Surrogate-model predictions for real and hypothetical materials.

Crystal	Theory	Remark	Work of separation [J/m²]
cubic BaSnO3 (100) with a cubic Ca3BiN (100) overlayer	ML-r2SCAN+rVV10	this method failed a lab check	2.29
trigonal AlPO4 (0001) with a rock-salt LiF (100) overlayer	ML-r2SCAN+rVV10	this method failed a lab check	1.14
rhombohedral Th3N4 (0001) with a cubic LiBr (100) overlayer	ML-r2SCAN+rVV10	this method failed a lab check	0.55
orthorhombic NiSi (111) with a rhombohedral PdCoO2 (0001) overlayer	ML-r2SCAN+rVV10	this method failed a lab check	4.95